{"formula": "YPd2Si", "sg": "Cmcm, no. 63", "xc": "ML-r²SCAN", "αs (opaque sample) [%]": 46.0}